Neural-network predictions for materials that may not exist.

When Ac3Zn2BiO8 (P4/mmm) is calculated with ML-r2SCAN, the electronic permittivity by r2SCAN is 5.26.
We ran ML-r2SCAN+U and HSE06 on monoclinic ZnMnSi2O6 (#15) and found that its electronic permittivity is 2.90.
When trigonal CaAl6SiTe3O22 (#164) is calculated with ML-r2SCAN, the electronic permittivity by r2SCAN is 3.21.
When tetragonal HfVF6 (#130) is calculated with ML-r2SCAN+U and HSE06, the electronic permittivity is 2.16.
We ran ML-r2SCANh on MgFeB14 (Imma) and found that its electronic permittivity is 10.2.
When AgCuTiS3 (Cmcm) is calculated with ML-HSE06, the electronic permittivity is 11.7.
We ran ML-HSE06 on monoclinic C11H15N3O6S (#4) and found that its electronic permittivity is 2.65.
We ran ML-r2SCAN on monoclinic RbHfF5 (#14) and found that its electronic permittivity by r2SCAN is 2.22.
When hexagonal Rb2AcPuO6 (#189) is calculated with ML-HSE06, the electronic permittivity is 3.74.
We ran ML-HSE06 on monoclinic Ag5CrF8 (#14) and found that its electronic permittivity is 3.01.
We ran ML-r2SCAN on orthorhombic BaPr2NiO5 (#71) and found that its electronic permittivity is 4.65.
We ran ML-r2SCAN+rVV10 and HSE06 on monoclinic Cr(SCN)2 (#12) and found that its electronic permittivity is 4.20.
We ran ML-r2SCAN on triclinic CuInGeSe4 (#2) and found that its electronic permittivity by r2SCAN is 8.4.
When monoclinic In2Te3Se2 (#8) is calculated with ML-r2SCAN, the electronic permittivity by r2SCAN is 10.3.
We ran ML-HSE06 on rhombohedral ZnThN2 (#166) and found that its electronic permittivity is 6.02.
We ran ML-r2SCAN and r2SCAN+rVV10 on trigonal CdZn4Te5 (#156) and found that its electronic permittivity is 7.60.
We ran ML-r2SCAN on monoclinic Ba2Sc2O5 (#12) and found that its electronic permittivity by r2SCAN is 3.78.
When monoclinic C13H8F2O (#15) is calculated with ML-r2SCAN and r2SCAN+rVV10, the electronic permittivity is 2.99.
We ran ML-HSE06 on monoclinic Sr3LaCr2Mo2O12 (#6) and found that its electronic permittivity is 5.97.
We ran ML-r2SCAN and r2SCAN+rVV10 on MgHg2Te3 (Cc) and found that its electronic permittivity is 9.4.
We ran ML-HSE06 on rhombohedral Na3MoO3F3 (#146) and found that its electronic permittivity is 2.39.
We ran ML-HSE06 on triclinic Pt2TiO6 (#1) and found that its electronic permittivity is 7.09.
When Sr6Ni4Sb3Mo2O25 (P1) is calculated with ML-r2SCAN+U and HSE06, the electronic permittivity is 5.13.
When orthorhombic Rb5GaO4 (#59) is calculated with ML-r2SCAN, the electronic permittivity by r2SCAN is 2.89.